Neither calculated nor measured, every value below is a machine-learned model's estimate of what the named method would find. Some random noise has been added.

Here the pair dissociation energy (energy needed to split the neutral pair into isolated neutral defects) for the first-neighbour pair formed by a single Li atom replacing Mg and the B_i defect in MgO (Fm-3m) is given by ML-HSE06 as 4.9 eV.
Within ML-r2SCAN, the dopant segregation energy (best interface site relative to the semiconductor interior, negative if the interface is preferred) for Be at a site normally held by Si sitting between the V2Ga5 film and the SiGe(001) surface (remark: an idealized interface) comes to -0.3 eV.
The neutral-pair binding energy (positive when the pair is more stable than its separate neutral parts) that ML-HSE06 assigns to Ni occupying one Ti site directly beside Sb on the O sublattice in TiO2 (I41/amd) is about 3.6 eV.
We report the ML-HSE06 binding energy (separated minus paired, all defects neutral) for a single In atom replacing Si next to the Li interstitial in silicon as 1.4 eV.
Our ML-r2SCAN estimate of the work of separation (relaxed separated slabs minus the joined interface, per unit area, with the impurity on its preferred side) for an interface holding a sheet density of 6.9e14 F atoms per cm² between Ag(111) and B-ended aluminium diboride-type TaB2(0001) (remark: not checked against measurements) is about 0.84 J/m².
Question: For one O atom in place of a host Si atom as a nearest neighbour of Sr on the Ge sublattice in SiGe, ordered as zinc blende (the real alloy is random) (remark: all defects neutral), what is the binding energy in ML-HSE06? Answer: 3.8 eV.
The predicted pair dissociation energy (energy needed to split the neutral pair into isolated neutral defects) for one Fe atom in place of a host W atom next to Cl at a site normally held by Se in WSe2 (P63/mmc), using ML-HSE06, is 1.2 eV.
The interface segregation energy that ML-r2SCAN assigns to an extra Co atom between lattice sites at an interface site in the Ta/SiGe(110) stack (remark: an idealized interface) is about -2.49 eV.
In the ML-HSE06 description of the Ru_Mo substitutional defect in the first coordination shell of the S vacancy in monolayer MoS2, the pair binding strength (energy by which the neutral pair lies below its separate neutral constituents) is 2.19 eV.
